formula  space group  case  functional  remark  result
orthorhombic strontium bismuth niobate  -  neutral niobium-site vacancy (VNb), Nb-rich growth conditions  ML-r²SCAN  -  defect formation enthalpy ΔHf 13.4 eV
CsKTaNbO6  P1  -  ML-r²SCAN  -  static relative permittivity 38
BaNb/a-ZrO2, with 2 O/nm² at the interface  -  -  ML-r²SCAN  a learned potential made the glass  ideal work of separation with unrelaxed surfaces 3.0 J m⁻²
Sc2VN2  C2/m, no. 12  -  ML-HSE06  -  predicted bandgap 0.0 eV
ZnCoTiO4  Imma  at 300 K  ML-r2SCAN+U  -  κ_lat without phonon-isotope scattering 11 W/m-K
interface of CdSe with CdTe on a (110) InAs substrate  -  -  ML-HSE06+SOC  this method failed a lab check  barrier height for electrons going from CdSe to CdTe 0.8 eV
cubic FeNi3(100)/NaCl-type LiI(100)  -  -  ML-r2SCAN+rVV10  this method failed a lab check  ideal work of separation 0.8 J m⁻²
amorphous Te0.73Zn0.16Bi0.11O1.785  -  -  ML-r2SCAN with HSE06's shift  a learned potential made the glass; this method failed a lab check  predicted Tauc band gap 3.7 eV
La3Ni3Si7  Amm2  -  ML-r²SCAN  -  Drude plasma frequency 3.2 eV
WSi2(110)/monolayer SnSe2 junction  -  -  ML-r2SCAN+rVV10 with HSE06 band edges  this method failed a lab check  n-type Schottky barrier 0.1 eV
Ga(010)–MgO(110) (rock salt type) interface  -  -  ML-r2SCAN+rVV10 with HSE06 band edges  -  n-type Schottky barrier 2.7 eV
GaAl2P3  Cc, no. 9  (0 1 0) slab  ML-r2SCAN+rVV10  -  VBM depth below vacuum 5.9 eV
molybdenum disulphide  P63/mmc, no. 194  tantalum-on-molybdenum substitution (TaMo)  ML-HSE06  further charges may be stable  (0/−1) CTL above the VBM 0.1 eV
AcLa4Zr2Zn2Au3  P3m1, no. 156  -  ML-r²SCAN  -  predicted bandgap 0.0 eV
Ba3Lu2UO9  P-3m1, no. 164  -  ML-r²SCAN  -  mh* 1.8 m_0
film of tetragonal Ta2Se(001) on orthorhombic Si2N2O(110)  -  -  ML-r2SCAN+rVV10 with HSE06 band edges  this method failed a lab check  n-type Schottky barrier 4.0 eV
Y2Ni15Sc2  R-3m, no. 166  (01-12) slab  ML-r²SCAN  -  electron work function 4.0 eV
film of bct In(101) on monoclinic AlNbO4(110)  -  -  ML-r2SCAN+rVV10 with HSE06 band edges  this method failed a lab check  n-type Schottky barrier 0.9 eV
MgBe2Se3  Cc, no. 9  -  ML-HSE06  -  formation energy per atom -1.1 eV per atom
MnIrPt6  Fm-3m, no. 225  -  ML-r²SCAN  -  incompressibility 259 GPa
Rb6AlAs3  P21/m  -  ML-QSGW  -  predicted bandgap 1.7 eV
C6H4CdN2O4S3  P212121, no. 19  -  ML-r2SCAN+rVV10  -  average electron effective mass 10 m_0
β-Al0.5Ga1.5O3/β-Al1.25Ga0.75O3 on β-Al0.75Ga1.25O3(010)  -  -  an ML model of a dielectric-dependent hybrid+SOC  this method failed a lab check  barrier height for holes going from β-Al0.5Ga1.5O3 to β-Al1.25Ga0.75O3 0.1 eV
Fe2CrAl  F-43m, no. 216  -  ML-r²SCAN  -  Drude plasma frequency 4.1 eV